{"compound": "Sr2Ce2SbOs3Pt4", "space_group": "P-1", "method": "ML-DFT (r2SCAN)", "resistivity times mean free path along worst axis [×10⁻¹⁶ Ω m²]": 59}
{"compound": "RuSn6Bi2", "space_group": "P-62m", "method": "ML-r2SCAN+rVV10", "resistivity times mean free path along worst axis [×10⁻¹⁶ Ω m²]": 21.3}
{"compound": "V2Pd3Pt", "space_group": "Cmmm", "method": "ML-DFT (r2SCAN)", "resistivity times mean free path along worst axis [×10⁻¹⁶ Ω m²]": 19.7}
{"compound": "BaFeBi3", "space_group": "Pmn21", "method": "ML-r2SCAN+rVV10", "resistivity times mean free path along worst axis [×10⁻¹⁶ Ω m²]": 47.8}
{"compound": "La2CaAl3", "space_group": "P63/mmc", "method": "ML-DFT (r2SCAN)", "resistivity times mean free path along worst axis [×10⁻¹⁶ Ω m²]": 29.4}
{"compound": "Zr6CSb2", "space_group": "P-62m", "method": "ML-DFT (r2SCAN)", "resistivity times mean free path along worst axis [×10⁻¹⁶ Ω m²]": 58}
{"compound": "Ba6Pd3Ag", "space_group": "P21/m", "method": "ML-DFT (r2SCAN)", "resistivity times mean free path along worst axis [×10⁻¹⁶ Ω m²]": 63}
{"compound": "ordered RhIn0.5Ga0.5", "space_group": "P4/mmm", "method": "ML-DFT (r2SCAN)", "resistivity times mean free path along worst axis [×10⁻¹⁶ Ω m²]": 16.3}
{"compound": "Ca4CuAgPtRh", "space_group": "R3m", "method": "ML-r2SCAN+rVV10", "resistivity times mean free path along worst axis [×10⁻¹⁶ Ω m²]": 22.5}
{"compound": "ScGe3Ru3As4", "space_group": "P-6m2", "method": "ML-DFT (r2SCAN)", "resistivity times mean free path along worst axis [×10⁻¹⁶ Ω m²]": 50.0}
{"compound": "Nb4NAs2", "space_group": "Pbam", "method": "ML-DFT (r2SCAN)", "resistivity times mean free path along worst axis [×10⁻¹⁶ Ω m²]": 26.5}
{"compound": "Sc2Ni3Ge5", "space_group": "Ibam", "method": "ML-DFT (r2SCAN)", "resistivity times mean free path along worst axis [×10⁻¹⁶ Ω m²]": 31.2}
{"compound": "La4Sc2Te3P3", "space_group": "R-3m", "method": "ML-r2SCAN+rVV10", "resistivity times mean free path along worst axis [×10⁻¹⁶ Ω m²]": 116}
{"compound": "Sc4NSb4", "space_group": "C2/m", "method": "ML-r2SCAN+rVV10", "resistivity times mean free path along worst axis [×10⁻¹⁶ Ω m²]": 85}
{"compound": "Mo4Au5", "space_group": "I4/m", "method": "ML-DFT (r2SCAN)", "resistivity times mean free path along worst axis [×10⁻¹⁶ Ω m²]": 19.2}
{"compound": "La2Zn4Ga4SiAg4", "space_group": "P-3m1", "method": "ML-DFT (r2SCAN)", "resistivity times mean free path along worst axis [×10⁻¹⁶ Ω m²]": 32.8}
{"compound": "La5Al3O", "space_group": "C2/m", "method": "ML-DFT (r2SCAN)", "resistivity times mean free path along worst axis [×10⁻¹⁶ Ω m²]": 50}
{"compound": "MgHf2Ir9", "space_group": "P4/mmm", "method": "ML-DFT (r2SCAN)", "resistivity times mean free path along worst axis [×10⁻¹⁶ Ω m²]": 10.3}
{"compound": "Ta3B2N", "space_group": "I4/mmm", "method": "ML-DFT (r2SCAN)", "resistivity times mean free path along worst axis [×10⁻¹⁶ Ω m²]": 19.2}
{"compound": "Al11Ga2Ge6", "space_group": "P-62c", "method": "ML-DFT (r2SCAN)", "resistivity times mean free path along worst axis [×10⁻¹⁶ Ω m²]": 30.4}
{"compound": "Ti2Ta2VB6", "space_group": "Cmmm", "method": "ML-DFT (r2SCAN)", "resistivity times mean free path along worst axis [×10⁻¹⁶ Ω m²]": 30.4}
{"compound": "FeNiSb", "space_group": "Pnma", "method": "ML-DFT (r2SCAN)", "resistivity times mean free path along worst axis [×10⁻¹⁶ Ω m²]": 33.5}
{"compound": "Mg18AgB2As15", "space_group": "I-4", "method": "ML-DFT (r2SCAN)", "resistivity times mean free path along worst axis [×10⁻¹⁶ Ω m²]": 138}
{"compound": "TlZr2AsS2", "space_group": "R-3m", "method": "ML-DFT (r2SCAN)", "resistivity times mean free path along worst axis [×10⁻¹⁶ Ω m²]": 103}
{"compound": "YCr2SiAs", "space_group": "I4mm", "method": "ML-DFT (r2SCAN)", "resistivity times mean free path along worst axis [×10⁻¹⁶ Ω m²]": 32.8}
{"compound": "Hf2Mn4Ga3C3", "space_group": "C2/c", "method": "ML-DFT (r2SCAN)", "resistivity times mean free path along worst axis [×10⁻¹⁶ Ω m²]": 47.6}
{"compound": "Y2Ag3Ga4Si", "space_group": "I4/mmm", "method": "ML-DFT (r2SCAN)", "resistivity times mean free path along worst axis [×10⁻¹⁶ Ω m²]": 31.6}
{"compound": "HfNi3Al2", "space_group": "P4/mmm", "method": "ML-DFT (r2SCAN)", "resistivity times mean free path along worst axis [×10⁻¹⁶ Ω m²]": 12.8}
{"compound": "BaRuGa3", "space_group": "C2/m", "method": "ML-DFT (r2SCAN)", "resistivity times mean free path along worst axis [×10⁻¹⁶ Ω m²]": 108}
{"compound": "SrIrGa6", "space_group": "P4/mmm", "method": "ML-DFT (r2SCAN)", "resistivity times mean free path along worst axis [×10⁻¹⁶ Ω m²]": 23.1}
{"compound": "Ca3Hg2", "space_group": "P4/mbm", "method": "ML-DFT (r2SCAN)", "resistivity times mean free path along worst axis [×10⁻¹⁶ Ω m²]": 20.4}
{"compound": "ScZrRuAg", "space_group": "P4mm", "method": "ML-DFT (r2SCAN)", "resistivity times mean free path along worst axis [×10⁻¹⁶ Ω m²]": 13.0}